Estimated by a model fitted to DFT

Compound; Theory; Ideal work of separation (W_sep) [J/m²]
hexagonal Yb₃Si₅(101̄1)/tetragonal Hf₅Te₄(100); estimated r2SCAN+rVV10; 0.8
hexagonal MoC(101̄0)/ε-Ni₃N(112̄1); estimated r2SCAN+rVV10; 4.3